# Machine-learning estimates for materials that may not exist (not calculations)

At the ML-r2SCAN level, a neutral N vacancy in UMgN2 (space group R-3m) (N-rich) shows a defect formation energy of 3.88 eV.

According to ML-DD-RSH-CAM, Te on Zn's site in ZnW2TeO9 (space group P21) (remark: further charges may be stable) has a transition level above valence band (+1/0) of 3.92 eV.

At the ML-r2SCAN level, the (11$\bar{2}$1) CuPdAs surface (space group P$\bar{6}$2m) shows an adsorption energy of H by r2SCAN of -0.20 eV.

At the ML-r2SCAN+rVV10 level, a-(ZnO)$_{0.889}$(P$_{2}$O$_{5}$)$_{0.111}$ (remark: a learned potential made the glass) shows a density of 4.75 g/cm³.

According to ML-r2SCAN+rVV10 with HSE06 band edges, C2/m Hf2Te(001) on Fm-3m CdO(100) (remark: this method failed a lab check) has an electron barrier of -1.01 eV.

At the ML-r2SCAN level, LiGa$_{4}$Co$_{2}$Ir (space group Fm$\bar{3}$m) shows a mean linear thermal expansion at 300 K of 14.4 ppm/K.

According to ML-r2SCAN, W3Mn on amorphous ZrO2 with 7 O/nm² between them (remark: a learned potential made the glass) has a unrelaxed work of separation of 2.77 J/m².

At the ML-r2SCAN level, Fe4Ir5Al10 (space group P212121) shows an estimated band gap of 0.00 eV.

At the ML-r2SCAN+D3 level, a-Ge$_{36}$As$_{22}$Te$_{6}$Se$_{36}$ (remark: a learned potential made the glass) shows a formation energy of -0.04 eV/atom.

According to ML-r2SCAN, Mn$_{4}$Ga$_{2}$Co$_{2}$MoS (space group P4/mmm) has an energy of formation of -0.24 eV per atom.

At the ML-r2SCAN level, Ca3ScSi8 (space group P-4m2) shows a bulk modulus of 72 GPa.

At the ML-r2SCAN level, MgTi$_{5}$Se$_{10}$ (space group Cm) shows an energy of formation of -1.33 eV per atom.

According to ML-HSE06, Sr4Li2Mg6Sn3GeO16 (space group P-1) has an electronic permittivity of 3.75.

At the ML-r2SCAN level, Ca$_{3}$Y$_{3}$AgRh$_{2}$Au (space group P3m1) shows an energy of formation of -0.54 eV per atom.

At the ML-r2SCAN level, the PtSi/amorphous SiO$_{2}$ interface (remark: a learned potential made the glass; this method failed a lab check) shows an effective work function of 4.52 eV.

At the ML-r2SCAN level, LiDy2Ir2 (space group Immm) (remark: 4f levels left out) shows an estimated band gap of 0.00 eV.

At the ML-r2SCAN level, YCuSe$_{2}$ (space group P2$_{1}$/c) shows an energy of formation of -1.41 eV per atom.

At the ML-HSE06 level, K$_{2}$BiIO$_{6}$ (space group Fm$\bar{3}$m) shows an estimated band gap of 2.32 eV.

According to ML-HSE06+D3, RbMgAlS3 (space group Cmcm) has an estimated band gap of 3.97 eV.

At the ML-r2SCAN+U level, K2Na3Fe5F20 (space group P21/c) (remark: without LO-TO splitting) shows a top optical phonon of 613 cm⁻¹.

At the ML-r2SCAN+rVV10 level, a-As$_{21}$Te$_{42}$Se$_{37}$ (remark: a learned potential made the glass) shows a density of 5.06 g/cm³.

According to ML-HSE06, Tl$_{2}$Ga$_{4}$O$_{9}$ (space group P6$_{3}$/mcm) has an estimated band gap of 2.14 eV.

According to ML-r2SCAN with HSE06 band edges, Au$_{5}$Sn deposited on β-Ga$_{2}$O$_{3}$ (100) (remark: this method failed a lab check) has an electron barrier of 0.61 eV.

At the ML-r2SCANh level, Na$_{2}$CaP$_{4}$O$_{12}$ (space group P4/nbm) shows an electronic permittivity of 2.47.

According to ML-HSE06+SOC, GaP/Al0.4375Ga0.5625As0.4375P0.5625 on Ge(110) (remark: this method failed a lab check) has an electron barrier from the first layer into the second of 0.12 eV.

At the ML-r2SCAN level, the (001) SrNdRhIrO$_{6}$ surface (space group P2$_{1}$) shows a surface energy of 1.48 J/m².

At the ML-HSE06 level, C20H20F2CoN4O10 (space group P-1) shows an estimated band gap of 3.57 eV.

According to ML-r2SCAN+rVV10, a-Ge$_{11}$Te$_{21}$S$_{68}$ (remark: a learned potential made the glass) has a density of 3.24 g/cm³.

According to ML-r2SCAN, the (211) Ta$_{6}$RuZn surface (space group Pm$\bar{3}$) has a surface energy of 2.80 J/m².

According to ML-r2SCAN with HSE06 band edges, the O vacancy (VO) in Cu$_{3}$GaO$_{3}$ (space group Immm) (in the growth that favours it most) (remark: further charges may be stable) has a formation energy with Fermi level in mid gap of 1.69 eV.

According to ML-r2SCAN+rVV10, the (110) surface of Hf2TaNi (space group P4/mmm) has a work function of 4.21 eV.

At the ML-r2SCAN+rVV10 level, SrC$_{4}$O$_{4}$·4H$_{2}$O (space group Cmcm) shows an estimated band gap of 3.36 eV.